Values estimated by a neural network for materials that may not exist (not calculations)

Formula & Symmetry & Theory & Remark & Amorphous limit of the lattice thermal conductivity [W/mK] \\
\hline
rhombohedral Cu3ZnCr8Te16 & No. 160 & ML-r2SCAN & probably metallic, and in good metals electrons carry most of the heat & 0.49 \\
BaCa2Y2Cu2PtO10 & Cm & ML-r2SCAN & - & 1.1 \\
tetragonal La8Y2Ga2SnGe7 & No. 82 & ML-r2SCAN & probably metallic, and in good metals electrons carry most of the heat & 0.55 \\
hexagonal Y8Zr4In12Ag3 & No. 189 & ML-r2SCAN & probably metallic, and in good metals electrons carry most of the heat & 0.60 \\
NiPaAsO6 & P-31c & ML-r2SCAN+U & - & 1.4 \\
tetragonal Sr2SeTe & No. 141 & ML-r2SCAN+rVV10 & - & 0.47 \\
monoclinic La8In2Ge & No. 12 & ML-r2SCAN & probably metallic, and in good metals electrons carry most of the heat & 0.32 \\
monoclinic Sr2YSbO6 & No. 8 & ML-r2SCAN & - & 1.3 \\
orthorhombic Hf2TiNiIr2Ga3 & No. 38 & ML-r2SCAN & probably metallic, and in good metals electrons carry most of the heat & 0.9 \\
La3Rh2Ti4 & C2/m & ML-r2SCAN & probably metallic, and in good metals electrons carry most of the heat & 0.52 \\
AuTe2I & Pmma & ML-r2SCAN+rVV10 & probably metallic, and in good metals electrons carry most of the heat & 0.30 \\
triclinic Rb3CaCr2Cl2O8 & No. 2 & ML-r2SCAN+U & - & 0.59 \\
monoclinic Ta2NiTe4S2 & No. 12 & ML-r2SCAN+rVV10 & probably metallic, and in good metals electrons carry most of the heat & 0.40 \\
orthorhombic YZr2Ta12Nb3Ir2 & No. 51 & ML-r2SCAN & probably metallic, and in good metals electrons carry most of the heat & 0.70 \\
monoclinic Sr3Au2Sn4 & No. 12 & ML-r2SCAN & probably metallic, and in good metals electrons carry most of the heat & 0.41 \\
tetragonal Fe4Pd & No. 87 & ML-r2SCAN & probably metallic, and in good metals electrons carry most of the heat & 1.1 \\